Properties predicted by machine learning for real and hypothetical materials (not calculations)

[ML-DFT (r2SCAN)] LiMn₆Ge [#123], (112) face: adsorption energy of COOH by r2SCAN = -1.83 eV
[ML-RPBE] ZnPdTi₂ [#139], (103) face: adsorption energy of N by RPBE = -2.37 eV
[ML-RPBE] Zr₂HfMgN₄ [#123], (103) face: adsorption energy of H by RPBE = -0.04 eV
[ML-DFT (r2SCAN)] Pt₂Ti₅B₈ [#71], (010) face: adsorption energy of H by r2SCAN = -0.89 eV